Compound	Space group	Case	Functional	Remark	Transition level above valence band (+1/0) [eV]
AlN	P63mc	Ga substitutional on Al (Ga_Al)	ML-HSE	further charges may be stable	0.03
InSbO4	P21/c	Sn on In's site	ML-r2SCAN with HSE06 band edges	further charges may be stable	2.71
ZnIn2S4	Fd-3m	S-on-Zn antisite (S_Zn)	ML-HSE	further charges may be stable	0.80
Ti3GeO8	C222	H in an interstitial position (H_i)	ML-HSE	further charges may be stable	3.77